Output of a DFT surrogate for known or invented materials.

Zr4YGa (I422, #97) by ML-r²SCAN => bulk modulus 85 GPa
KIr4O8 (C2/m, #12) by ML-r²SCAN => bulk modulus 105 GPa
Sc8Sn3O4Se (R-3m, #166) by ML-r²SCAN => bulk modulus 103 GPa
ordered Sr0.5Ca0.5O2 (I4/mmm, #139) by ML-r2SCAN+rVV10 => bulk modulus 97 GPa